amorphous SiO₂/HfO₂ stack with an oxide layer whose cations are 75% scandium and 25% germanium by ML-r2SCAN (remark: a learned potential made the glass; this method failed a lab check; the HfO2 is largely crystalline) -> ΔVt -0.119 V